Surrogate-model predictions

crystal & space group & system & functional & remark & result \\
\hline
zinc-blende GaP & - & Cl substituting for P paired with substitutional Nb on the Ga sublattice & surrogate HSE06 & shallow levels aren't counted & 0/-1 level relative to the VBM 2.04 eV \\
cubic BN & - & nearest-neighbor pair of a Na_B substitution and C in place of one N atom & surrogate HSE06 & shallow levels aren't counted & +2/+1 level, VBM-referenced 0.78 eV \\
crystalline InGaZnO4, with Ga and Zn ordered in rows & - & iodine atom occupying an oxygen site beside calcium in place of one zinc atom & surrogate HSE06 & shallow levels aren't counted & ε(+3/+2) − E_V 0.29 eV \\
2H-AlN & - & substitutional Lu on the Al sublattice next to Mn substituting for Al & ML-estimated HSE06 & shallow levels aren't counted & thermodynamic charge transition level (0/-1) from the valence band 2.41 eV \\
rhombohedral LaAlO3 & - & single Ta atom replacing La immediately neighbouring La substituting for O & estimated HSE06 & shallow levels aren't counted & transition level for +2/+1 relative to the VBM 3.79 eV \\
diamond & - & V_C vacancy beside Pt at a C site & estimated HSE06 & shallow levels aren't counted & -2/-3 charge-state transition energy above the VBM 5.17 eV \\
θ-Al2O3 & - & Fe atom occupying an Al site next to I on the O site & ML-estimated HSE06 & shallow levels aren't counted & transition level above valence band (+2/+1) 0.72 eV \\
silicon & - & interstitial Mn next to interstitial Si & surrogate HSE06 & shallow levels aren't counted & ε(+1/0) − E_V 0.91 eV \\
rutile SnO2 & - & nearest-neighbor pair of a nitrogen atom occupying an oxygen site and calcium replacing a tin atom & estimated HSE06 & shallow levels aren't counted & +4/+3 level relative to the VBM 0.6 eV \\
HfZrO4 & Pc & F on the O sublattice with substitutional Lu on the Hf site as its nearest neighbour, an ordered alloy & estimated HSE06 & shallow levels aren't counted & position of the 0/-2 level above the VBM 5.4 eV \\
MgO & Fm-3m & Ca on Mg's site next to Re on Mg's site & ML-HSE06 & shallow levels aren't counted & +1/0 charge-state transition energy above the VBM 4.84 eV \\
β-SiC & - & In_C-La_Si pair & ML-HSE06 & shallow levels aren't counted & transition level above valence band (+1/0) 1.01 eV \\